MgZn4S5 (110) (I-4, #82), from the bulk band edges
functional: ML-HSE06
ionization potential: 6.86 eV

gallium(III) arsenate (GaAsO4) (P3121, #152), (01-12)-oriented surface, from the bulk band edges
functional: ML-HSE06
ionization potential: 9.83 eV

hafnium(IV) oxide (HfO2) (I41/amd, #141), (112)-oriented surface, from the bulk band edges
functional: ML-HSE06
ionization potential: 8.51 eV

YCuO3 (0001) (R-3c, #167), from the bulk band edges
functional: ML-r2SCAN
ionization potential: 6.18 eV

BaAl2O(BO3)2 (01-12) (R32, #155), from the bulk band edges
functional: ML-HSE06
ionization potential: 7.62 eV

C6H6N2O3 (P-1), (012) surface, from the bulk band edges
functional: ML-r2SCAN
ionization potential: 6.13 eV

FeWF6 (0001) (R-3, #148), from the bulk band edges
functional: ML-r²SCAN+U
ionization potential: 6.65 eV

Y4P2Te2Se (010) (C2/m, #12), from the bulk band edges
functional: ML-r2SCAN
ionization potential: 4.52 eV

DyCu7O12 (310) (Im-3, #204), from the bulk band edges
functional: ML-r2SCAN
remark: 4f levels left out
ionization potential: 6.32 eV

zinc fluorozirconate (ZnZrF6) (P-1, #2), (111)-oriented surface, from the bulk band edges
functional: ML-HSE06
ionization potential: 11.12 eV

ZnRhF6 (0001) (R-3, #148), from the bulk band edges
functional: ML-r2SCAN
ionization potential: 8.90 eV

SbB3S6 (-111) (P-1, #2), from the bulk band edges
functional: ML-HSE06
ionization potential: 6.67 eV

AgGa3As2S2 (P-4m2), (001) surface, from the bulk band edges
functional: ML-r²SCAN+rVV10
ionization potential: 4.97 eV

Sb4Pb2W3O18 (111) (Fmm2, #42), from the bulk band edges
functional: ML-r2SCAN
ionization potential: 6.44 eV

LaBiOS2 (Pmn21), (010) surface, from the bulk band edges
functional: ML-HSE06
ionization potential: 5.66 eV

HfC2O6 (120) (P2221, #17), from the bulk band edges
functional: ML-HSE06
ionization potential: 9.71 eV

Cs6TeO6 (01-12) (R-3, #148), from the bulk band edges
functional: ML-r2SCAN
ionization potential: 2.35 eV

ZrAs2O7 (R3), (2-1-13) surface, from the bulk band edges
functional: ML-r2SCAN
ionization potential: 9.18 eV

Na3AlInSb2P (100) (P-1, #2), from the bulk band edges
functional: ML-HSE06
ionization potential: 3.90 eV

thulium orthoferrite (TmFeO3) (Pnma, #62), (001)-oriented surface, from the bulk band edges
functional: ML-HSE06
remark: 4f levels left out
ionization potential: 6.27 eV

SrZr4(PO4)6 (R-3), (11-20) surface, from the bulk band edges
functional: ML-r2SCAN
ionization potential: 8.22 eV

NaScO2 (P63/mmc), (11-20) surface, from the bulk band edges
functional: ML-HSE06
ionization potential: 5.67 eV

KPrHfO4 (001) (P4/nmm, #129), from the bulk band edges
functional: ML-HSE06
remark: 4f levels left out
ionization potential: 5.19 eV

Hf3GeO8 (10-2) (P-1, #2), from the bulk band edges
functional: ML-HSE06
ionization potential: 7.75 eV

CsDyCdTe3 (Cmcm), (110) surface, from the bulk band edges
functional: ML-r²SCAN+rVV10
remark: 4f levels left out
ionization potential: 4.00 eV

LiCa2N3H (100) (P4/mbm, #127), from the bulk band edges
functional: ML-HSE06
ionization potential: 2.67 eV

Zn2SeS (11-20) (P3m1, #156), from the bulk band edges
functional: ML-HSE06
ionization potential: 6.31 eV

C12H32S2Si4 (001) (P-1, #2), from the bulk band edges
functional: ML-HSE06
ionization potential: 5.28 eV

hexagonal antiperovskite Ba3BiN (10-11), from the bulk band edges
functional: ML-r²SCAN+rVV10
ionization potential: 2.47 eV

InAlP2 (I212121), (011) surface, from the bulk band edges
functional: ML-HSE06
ionization potential: 5.59 eV

Ho2Ti2S7 (100) (Cmc21, #36), from the bulk band edges
functional: ML-HSE06
remark: 4f levels left out
ionization potential: 6.12 eV

Na2Mn(MoO4)2 (P-3m1), (0001) surface, from the bulk band edges
functional: ML-r²SCAN+U
ionization potential: 5.15 eV